# ML estimates for known or invented materials (not simulated directly)

| formula | space group | theory | high-frequency dielectric constant |
|---|---|---|---|
| K3Li2IO6 | C2/m | ML-r2SCANh | 2.78 |
| RbYO₂ | R3̄m | ML-hybrid DFT (HSE06) | 3.29 |
| hexacelsian (BaAl₂Si₂O₈) | P3̄ | ML-hybrid DFT (HSE06) | 2.42 |
| Gd₂Ti₂O₅S₂ | I4/mmm | ML-hybrid DFT (HSE06) | 5.68 |